Estimated by a model fitted to DFT

Calculations on a pair made of substitutional Y on the W site and a W vacancy in 2H-S2W [P6_3/mmc] with estimated HSE yield a binding energy (positive if they attract) (Y_W(-1) + v_W(-1) → Y_W–v_W(-2)) of 1.24 eV.
Calculations on a pair made of substitutional Be on the In site and Mn in an interstitial position in bixbyite In2O3 [Ia-3] with surrogate HSE yield a binding energy (positive if they attract) (Be_In(-1) + Mn_i(+2) → Be_In–Mn_i(+1)) of 2 eV.
Calculations on a pair made of substitutional Al on the Si site and substitutional N on the C site in 4H-CSi with ML-predicted HSE yield a binding energy (positive if they attract) (between neutral defects) of 3.94 eV.
With ML-HSE, we obtain for Mn_{i} diffusion in CdTe (neutral) a migration barrier of 0.47 eV.
Calculations on Ca on Al's site next to interstitial vanadium (V, which isn't a vacancy) in alpha-Al2O3 [R-3c] with ML-HSE yield a binding energy (positive if they attract) (Ca_Al(-1) + vanadium_i(+2) → Ca_Al–vanadium_i(+1)) of 1.16 eV.
With estimated HSE, we obtain for a pair made of Co in an interstitial position and Mn in an interstitial position in GaN (remark: shallow levels aren't counted) a transition level above valence band (+4/+3) of 0.8 eV.
Calculations on Ga_{i} diffusion in monoclinic ordered Hf0.5Zr0.5O2 [Pc] (ordered ferroelectric, -1 charge state) with surrogate r²SCAN yield a migration barrier of 1.23 eV.
With surrogate HSE, we obtain for P on O's site next to interstitial Co in anatase TiO2 [I41/amd] (remark: shallow levels aren't counted) a transition level above valence band (+4/+1) of 2.44 eV.
With surrogate HSE, we obtain for Ca on Zr's site next to In on Zr's site in monoclinic ZrO2 [P21/c] a binding energy (positive if they attract) (between neutral defects) of 0.82 eV.
Calculations on Se_{i} diffusion in tetragonal O3SrTi [I4/mcm] (tetragonal, neutral) with ML-predicted r²SCAN yield a migration barrier of 1.23 eV.
Calculations on a pair made of substitutional P on the O site and substitutional W on the Hf site in orthorhombic HfO2 [Pca2_1] with ML-estimated HSE yield a binding energy (positive if they attract) (P_O(-1) + W_Hf(0) → P_O–W_Hf(-1)) of 0.82 eV.
With ML-estimated HSE, we obtain for W_{i} diffusion in AsGa (+1 charge state) a migration barrier of 1.25 eV.
Calculations on C_{i} diffusion in tetragonal GeO2 [P4_2/mnm] (rutile, -2 charge state) with estimated r²SCAN yield a migration barrier of 1.75 eV.
Calculations on Na on Zn's site next to P on Zn's site in wurtzite ZnO [P63mc] with ML-HSE (remark: shallow levels aren't counted) yield a transition level above valence band (+2/0) of 2.17 eV.
Calculations on a pair made of substitutional Hf on the B site and substitutional Nb on the B site in zinc-blende BN with surrogate HSE yield a binding energy (positive if they attract) (Hf_B(-1) + Nb_B(0) → Hf_B–Nb_B(-1)) of 2.32 eV.
Calculations on a pair made of a Si vacancy and Be in an interstitial position in orthorhombic N2OSi2 [Cmc2_1] with ML-HSE (remark: shallow levels aren't counted) yield a transition level below conduction band (-2/-3) of 1.06 eV.